Surrogate-model predictions for real and hypothetical materials (not simulated directly).

Calculations on Y6TcO12 (R-3, no. 148) with ML-r²SCAN shifted to the HSE06 gap yield an estimated onset above band gap of 0.131 eV.
With ML-r²SCAN shifted to the HSE06 gap, we obtain for CaMg29CdSnO32 (P1, no. 1) an estimated onset above band gap of 0.464 eV.
Calculations on BaCe2(PO4)2 (P21/c, no. 14) with ML-r²SCAN+U shifted to the HSE06 gap yield an estimated onset above band gap of 0.187 eV.
Calculations on Ca3LiRuO5 (P-1, no. 2) with ML-r²SCAN shifted to the HSE06 gap yield an estimated onset above band gap of 0.048 eV.
With ML-r²SCAN+rVV10 shifted to the HSE06 gap, we obtain for As2Se5 (Fdd2) an estimated onset above band gap of 0.131 eV.
Calculations on Rb2Zn2Be3F12 (P21/m) with ML-r²SCAN shifted to the HSE06 gap yield an estimated onset above band gap of 0.966 eV.
With ML-r²SCAN+rVV10 shifted to the HSE06 gap, we obtain for KNaB2Cl8 (R-3m, no. 166) an estimated onset above band gap of 0.236 eV.
Calculations on ZrSb2O6 (C2/m, no. 12) with ML-r²SCAN+rVV10 shifted to the HSE06 gap yield an estimated onset above band gap of 0.450 eV.
With ML-r²SCAN+rVV10 shifted to the HSE06 gap, we obtain for Na2CaCeF8 (P2/m, no. 10) an estimated onset above band gap of 0.146 eV.
Calculations on Ca2LaYGa2O8 (P21/m, no. 11) with ML-r²SCAN shifted to the HSE06 gap yield an estimated onset above band gap of 0.145 eV.
With ML-r²SCAN+rVV10 shifted to the HSE06 gap, we obtain for CuMnCl3 (C2/m, no. 12) an estimated onset above band gap of 0.218 eV.
With ML-r²SCAN shifted to the HSE06 gap, we obtain for KRa2ReO6 (P21/c, no. 14) an estimated onset above band gap of 0.310 eV.
With ML-r²SCAN+U+rVV10 shifted to the HSE06 gap, we obtain for ZnCdSnBr6F2 (P-3, no. 147) an estimated onset above band gap of 0.285 eV.
With ML-r²SCAN+rVV10 shifted to the HSE06 gap, we obtain for C10H9O3N2Cl·H2O (P1, no. 1) an estimated onset above band gap of 0.071 eV.
Calculations on Rb3CsBe2F8 (P-3m1, no. 164) with ML-r²SCAN shifted to the HSE06 gap yield an estimated onset above band gap of 0.291 eV.
Calculations on Na2BaCu(NO2)6 (Fmmm, no. 69) with ML-r²SCAN shifted to the HSE06 gap yield an estimated onset above band gap of 0.159 eV.
With ML-r²SCAN+rVV10 shifted to the HSE06 gap, we obtain for BaHgOTe (Pnma, no. 62) an estimated onset above band gap of 0.098 eV.
Calculations on Tm2NiO4 (Cmce, no. 64) with ML-r²SCAN+U shifted to the HSE06 gap (remark: 4f levels left out) yield an estimated onset above band gap of 0.723 eV.
Calculations on CrTe8Se7O32 (P1, no. 1) with ML-r²SCAN shifted to the HSE06 gap yield an estimated onset above band gap of 0.248 eV.
Calculations on BiInGa2S6 (P21, no. 4) with ML-r²SCAN shifted to the HSE06 gap yield an estimated onset above band gap of 0.193 eV.
With ML-r²SCAN shifted to the HSE06 gap, we obtain for Rb2Hf2S5 (C2/c, no. 15) an estimated onset above band gap of 0.199 eV.
With ML-r²SCAN shifted to the HSE06 gap, we obtain for Ru11HIO47 (P1, no. 1) an estimated onset above band gap of 0.043 eV.
With ML-r²SCAN shifted to the HSE06 gap, we obtain for NbVNiAg2S5 (P-1, no. 2) an estimated onset above band gap of 0.136 eV.
Calculations on Na2CeI2Cl4 (C2/m, no. 12) with ML-r²SCAN+rVV10 shifted to the HSE06 gap yield an estimated onset above band gap of 0.180 eV.